Rough figures, taken from calculations and perturbed at random.

With the approximate DFT-r2SCAN functional, the lowest energy found relative to the nearest pair (charge +1, 4.33 Å apart) for a pair made of a Cl-on-O substitution and an Y-on-Al substitution in alpha-Al2O3 (R-3c) works out to 0.56 eV.
The approximate DFT-r2SCAN value of the upper bound on the migration barrier (in all three dimensions) for S hopping between interstitial positions in θ-Al2O3 (doubly negative) is 4.85 eV.
Based on approximate DFT-r2SCAN, the binding energy (positive if they attract) (Sr_Hf(+1) + W_Hf(+2) → Sr_Hf–W_Hf(+3)) for a pair made of a Sr-on-Hf substitution and a W-on-Hf substitution in ordered Hf0.5Zr0.5O2 (Pc, an ordered alloy) (remark: the host may rearrange around Sr_Hf–W_Hf(+3); the host may rearrange around Sr_Hf(+1)) is estimated at 0.65 eV.
In approximate DFT-HSE06, the migration barrier (in all three dimensions) associated with Cl hopping between interstitial positions in zinc-blende CdTe (singly negative) is about 0.5 eV.
The value we adopt for the approximate DFT-r2SCAN segregation energy (from the interior of AlAs) of Be_Al or Be_Ga at the AlAs/GaAs(001) interface (0.78×10¹⁴ per cm²) is about -0.32 eV.
What does approximate DFT-r2SCAN give for the lowest energy found relative to the nearest pair (charge -2, 4.24 Å apart) of a pair made of a Lu-on-Hf substitution and a N-on-O substitution in monoclinic HfO2? -0.1 eV.
For a pair made of a N-on-O substitution and a Ti-on-In substitution in bixbyite In2O3 (Ia-3), approximate DFT-HSE06 gives the binding energy (positive if they attract) (between neutral defects) as 1.0 eV.
